Machine-learning estimates, not calculations

At the estimated HSE06 level, an Al_Hf substitution paired with Lu at a Hf site in HfO2 [Pca21] (remark: shallow levels aren't counted) shows a transition level above valence band (+2/+1) of 0.39 eV.